Learned estimates of DFT results for possibly hypothetical materials (not simulated directly)

ML-r²SCAN+rVV10 run on potassium rubidium sodium chloride (K7RbNa8Cl16) [#3] finished: formation energy with SOC = -2.15 eV/atom
ML-r2SCAN meta-GGA run on intermetallic TaHf6Pd [#139] finished: elastic stiffness constant C11 = 179 GPa
ML-r2SCAN meta-GGA run on sodium scandium fluoride (Na2ScF5) [#63], temperature: 300 K finished: coherences' conductivity κC as a percentage of total lattice thermal conductivity = 26.2
ML-r2SCAN meta-GGA run on lead hafnium oxide (PbHfO4) [#13] finished: A^U = 0.60
ML-r2SCAN meta-GGA run on YFeSi [P21/c] finished: optical dielectric constant (imaginary part, 633 nm) = 17.0
ML-r²SCAN + spin-orbit coupling run on NbS2BrCl [#65] finished: SOC-induced valence-band spin splitting = 0.00 meV
ML-r²SCAN shifted to the HSE06 gap run on K5Nb2SeF19 [#1] finished: direct optical absorption coefficient α at λ = 589 nm = 0.0 per μm
ML-r2SCAN meta-GGA run on LaY2Mg3Nb4Al2Rh12 [#134] finished: −Re(ε)/Im(ε) at a wavelength of 633 nm = 0.00